crystal & space group & case & method & remark & result \\
\hline
Hf & P6$_3$/mmc & Ag as a dilute alloying solute & ML-r²SCAN & - & heat of solution with respect to the pure elemental solute 0.45 eV \\
K2BeGeS4 & I-4 & (121) surface & ML-r2SCAN+rVV10 & - & surface energy γ 0.49 J/m² \\
glassy B$_{0.65}$N$_{0.24}$C$_{0.11}$ (density 2.203 g/cm³) & - & - & ML-r2SCAN+rVV10 & a learned potential made the glass & E$_{form}$ -0.26 eV per atom \\
In0.875Al0.125As0.625P0.375/Al0.875Ga0.125As0.875P0.125 on Zn0.5625Mg0.4375Se(001) & - & - & ML-HSE06 + SOC & this method failed a lab check & CBM of Al$_{0.875}$Ga$_{0.125}$As$_{0.875}$P$_{0.125}$ relative to In$_{0.875}$Al$_{0.125}$As$_{0.625}$P$_{0.375}$ 0.43 eV \\
Ga$_2$Te$_5$(121)/cubic ZnS(110) heterojunction & - & - & ML-r2SCAN+rVV10 with HSE06 band edges & - & VBM of Ga$_2$Te$_5$ relative to ZnS 0.94 eV \\
ZrNCl monolayer supported on Cd(10$\bar{1}$0) & - & - & ML-r2SCAN+rVV10 with HSE06 band edges & this method failed a lab check & n-SBH 0.16 eV \\
VSiO$_5$ & P4/n & (001) slab & ML-r²SCAN & - & ionization energy 7.91 eV \\
Sc$_3$Te & Cmcm & (023) slab & ML-r²SCAN & - & surface energy γ 1.04 J/m² \\
Ba$_4$Ti$_5$Si$_4$O$_{22}$ & R32 & - & ML-r²SCAN & - & effective mass of a hole (m*$_h$) 5.3 m_e \\
Eu$_4$AgSb$_4$O$_7$ & P$\bar{3}$1m & - & ML-r2SCAN+rVV10, from the Fermi surface & - & average plasma frequency 1.82 eV \\
Pt(111) on top of MgO(100) & - & - & ML-r2SCAN+rVV10 & this method failed a lab check & work of separation W$_{sep}$ 1.01 J/m² \\
Pt$_3$S$_4$ & P$\bar{1}$ & (01$\bar{1}$) slab & an ML model of the study of adsorption in HSE06+D4 (starting from r2SCAN's structures) & - & OH adsorption energy (HSE06+D4) 0.64 eV \\
ScZrZn3 & P-421m & - & ML-r²SCAN & - & formation enthalpy -0.32 eV per atom \\
ordered Ga$_{0.5}$Al$_{1.5}$O$_3$ & P2$_1$/c & interstitial Zn atom & an ML model of the study of a defect (r2SCAN, against HSE06's band edges) & further charges may be stable & ΔH$_f$ of the defect at E$_F$ = E$_{VBM}$ + E$_g$/2 in its most favorable growth limit 3.62 eV \\
PSe2 & C2 & (001) surface & ML-r2SCAN+rVV10 & - & ionization energy 5.48 eV \\
CaMgV$_2$Si$_4$O$_{15}$ & P$\bar{1}$ & Si-site In, in the growth limit that most favours this defect & ML-r2SCAN with HSE06 band edges & further charges may be stable & formation energy with the Fermi level at midgap 2.78 eV \\
Li$_3$AgGeRh$_{31}$ & P$\bar{4}$3m & (210) slab & ML-GGA-PBEsol & - & surface energy γ 2.34 J/m² \\
CaLaAlO4 & P212121 & (011) surface & ML-r²SCAN & - & ionization energy 4.97 eV \\
HoHfN$_2$ & Fd$\bar{3}$m & (211) slab & ML-r²SCAN & - & workfunction 2.60 eV \\
ZrVSn4 & F-43m & (211) surface & ML-r²SCAN & - & surface energy γ 0.80 J/m² \\
HfSiO4 & I41/amd & Nb on Hf's site & ML-HSE & further charges may be stable & trap level E$_t$ − E$_v$ (+/0) 3.59 eV \\
W$_2$B contact to Si(001), with As segregation & - & - & ML-r2SCAN with HSE06 band edges & this method failed a lab check & n-SBH 0.39 eV \\
Na2Te & Fm-3m & - & ML-r²SCAN & - & mean κ$_{lat}$ at room temperature with no phonon–isotope scattering (r2SCAN phonon BTE) 3.7 W/(m·K) \\
amorphous B55Sb30Mg15 oxide & - & - & ML-r²SCAN & a learned potential made the glass & static dielectric constant ε$_0$ 8.0 \\
HfBiMnFeO$_6$ & R3 & T/K = 300 & ML-r2SCAN+U & - & κ$_{lat}$ without phonon-isotope scattering 3.3 W/(m·K) \\
VNi$_2$Ru & I$\bar{4}$m2 & - & ML-r²SCAN & - & ω$_p$ 4.20 eV \\
interface of InAlAs (In content 6.25%) with Al$_{0.3125}$Ga$_{0.6875}$P$_{0.625}$Sb$_{0.375}$, pseudomorphic on Ge(110) & - & - & ML-HSE06 + SOC & this method failed a lab check & VBM of In$_{0.0625}$Al$_{0.9375}$As relative to Al$_{0.3125}$Ga$_{0.6875}$P$_{0.625}$Sb$_{0.375}$ -0.65 eV \\
Y(0001)–MoSi-terminated Mo$_3$Si(001) interface & - & - & ML-r2SCAN+rVV10 & this method failed a lab check & work of separation W$_{sep}$ 3.36 J/m² \\
a-Ho$_{0.6}$Si$_{0.4}$O$_{1.24}$N$_{0.31}$ deposited on WS$_2$ monolayer & - & - & ML-r2SCAN with hybrid band edges & a learned potential made the glass; this method failed a lab check; 4f levels left out & electron injection barrier 2.60 eV \\
Zn5Ag4O11 & P4/mmm & - & ML-r2SCAN, from the Fermi surface & - & average plasma frequency 1.88 eV \\
Sr$_2$TiRuO$_6$ & P4/mmm & - & ML-r²SCAN & - & shear elastic modulus 111 GPa \\
ThTe & P4/nmm & - & ML-r²SCAN & - & bulk modulus B 73 GPa \\